Formula & Space group & System & Theory & Result \\
\hline
FePd3Cu4 & P4/mmm & (103) surface & ML-RPBE & energy of hydrogen adsorption with the revised Perdew–Burke–Ernzerhof (RPBE) functional -0.30 eV \\
Ti2HgN (titanium mercury nitride) & P6_3/mmc & (10-12) surface & ML-BEEF-vdW, on RPBE's structures & BEEF-vdW oxygen adsorption energy E_ads -2.70 eV \\
Ni13Sn4BiB3 (nickel tin bismuth boride) & Pmc2_1 & (010) surface & ML-RPBE & energy of hydrogen adsorption with the revised Perdew–Burke–Ernzerhof (RPBE) functional -0.40 eV \\
Sc-Sn compound Sc7Sn & Fm-3m & (111) surface & ML-RPBE & energy of carbon adsorption with the revised Perdew–Burke–Ernzerhof (RPBE) functional 0.58 eV \\
Ba5RhIn & C2/c & (111) surface & ML-r²SCAN & DFT-r2SCAN H2O adsorption energy -0.76 eV \\
Pd5As2 (palladium arsenide) & C2/c & (100) surface & ML-RPBE & energy of oxygen adsorption with the revised Perdew–Burke–Ernzerhof (RPBE) functional 1.44 eV \\
MnAuTe4 (manganese gold telluride) & P2/m & (100) surface & ML-RPBE & energy of chlorine adsorption with the revised Perdew–Burke–Ernzerhof (RPBE) functional 0.26 eV \\
BaSr5O6 (barium strontium oxide) & C2/m & (131) surface & ML-r²SCAN & DFT-r2SCAN adsorption energy of atomic oxygen 2.25 eV \\
RhNi2 & Fm-3m & (111) surface & ML-BEEF-vdW, on RPBE's structures & BEEF-vdW hydrogen adsorption energy E_ads -0.40 eV \\
GaHfSiTcTi3 & Fdd2 & (010) surface & an ML model of the study of adsorption in HSE06+D4 (starting from r2SCAN+rVV10's structures) & energy of adsorption of hydrogen from D4-corrected HSE06 -1.21 eV \\
In6MoO12 (indium molybdenum oxide) & R-3 & (10-10) surface & ML-RPBE & energy of oxygen adsorption with the revised Perdew–Burke–Ernzerhof (RPBE) functional 2.75 eV \\
RuIn2Sn & P42/mnm & (100) surface & ML-r²SCAN & DFT-r2SCAN adsorption energy of atomic hydrogen -0.48 eV \\